| crystal | space group | theory | unscreened plasma energy (minimum over polarisation directions) [eV] |
|---|---|---|---|
| CaY3Zn3Ge2Pt3 | Pmm2 | ML-r2SCAN meta-GGA | 2.34 |
| Y7Rh2S2 | Imm2 | ML-r2SCAN meta-GGA | 0.88 |
| Zn3Ag5 | P4/mmm | ML-r2SCAN meta-GGA | 8.48 |
| SrRh2Ge4 | P21/c | ML-r2SCAN meta-GGA | 2.02 |
| Zr2RuSi2 | P4/mbm | ML-r2SCAN meta-GGA | 2.21 |
| SrMn5Ga2 | Immm | ML-r2SCAN meta-GGA | 1.86 |
| ScMg2PdAg2Hg2 | P21/m | ML-r2SCAN meta-GGA | 4.63 |
| La4TiMn5 | P4/mmm | ML-r2SCAN meta-GGA | 1.80 |